Estimated by a model fitted to DFT

With ML-predicted r2SCAN+rVV10, we obtain for the TiB (210) (Pnma)/SnSe (100) (Pnma) interface (remark: this method failed a lab check: work of separation) a work of separation W_sep of 1.53 J m⁻².
Calculations on the Sr2NI (10-11) (R-3m)/SnO2 (100) (P4_2/mnm) interface with ML-predicted r2SCAN+rVV10 yield a work of separation W_sep of 0.98 J m⁻².